Surrogate-model predictions

Task: estimate the ML-estimated HSE06 result for Au on Si's site next to P on Si's site in 3C-SiC [F-43m] (remark: shallow levels aren't counted).
Answer: (+1/0) charge transition level below the CBM 1.87 eV

Q: What does ML-HSE06 give for indium substituting for hafnium neighboring arsenic substituting for hafnium (In_Hf–As_Hf) in monoclinic hafnium(IV) oxide [P2₁/c, no. 14]?
A: The pair binding energy (energy released on pairing) for Fermi level at the host's own trapped hole's level is 0.12 eV.